ML estimates for known or invented materials

Task: estimate the ML-r2SCAN with HSE06's shift result for a-Si0.68Ta0.26B0.06OxNy (N/(N+O) = 0.32) (remark: a learned potential made the glass; this method failed a lab check).
Answer: refractive index n at λ = 633 nm 1.857

Task: estimate the ML-r2SCAN+rVV10 result for BaMo3S3 (P63/m).
Answer: centroid of the phonon DOS 213 cm⁻¹

Task: estimate the ML-r2SCAN with spin–orbit coupling result for B2O2S (R-3c).
Answer: r2SCAN band gap with spin-orbit coupling 4.13 eV

Q: What does ML-HSE06 give for Ca3CuI2Br6 (Cmm2)?
A: The estimated direct band gap with SOC is 1.60 eV.